{"compound": "amorphous ZrLuPbOx (Zr:Lu:Pb = 53:28:19)", "method": "ML-r2SCAN+rVV10", "remark": "a learned potential made the glass", "density ρ [g cm⁻³]": 7.1}
{"compound": "amorphous LaMgTiOx (La:Mg:Ti = 41:35:24)", "method": "ML-r2SCAN+rVV10", "remark": "a learned potential made the glass", "density ρ [g cm⁻³]": 4.9}
{"compound": "amorphous Al–Si (63 at.% Al and 37 at.% Si)", "method": "ML-r2SCAN", "remark": "a learned potential made the glass", "density ρ [g cm⁻³]": 3.4}
{"compound": "amorphous P-Ti-O-N (cation ratio P:Ti = 73:27, N/(N+O) = 0.15)", "method": "ML-r2SCAN+rVV10", "remark": "a learned potential made the glass", "density ρ [g cm⁻³]": 2.9}
{"compound": "amorphous Fe–Zr–Cu (58 at.% Fe, 32 at.% Zr and 10 at.% Cu)", "method": "ML-r2SCAN", "remark": "a learned potential made the glass", "density ρ [g cm⁻³]": 7.3}
{"compound": "amorphous Zr–Ni–Al–B (41 at.% Zr, 39 at.% Ni, 5 at.% Al and 15 at.% B)", "method": "ML-r2SCAN", "remark": "a learned potential made the glass", "density ρ [g cm⁻³]": 7.0}
{"compound": "amorphous Sb49Ta20Sn18Ge13 oxide", "method": "ML-r2SCAN+rVV10", "remark": "a learned potential made the glass", "density ρ [g cm⁻³]": 6.1}
{"compound": "amorphous Sn–As–Sb (23 at.% Sn, 18 at.% As and 59 at.% Sb)", "method": "ML-r2SCAN+rVV10", "remark": "a learned potential made the glass", "density ρ [g cm⁻³]": 6.2}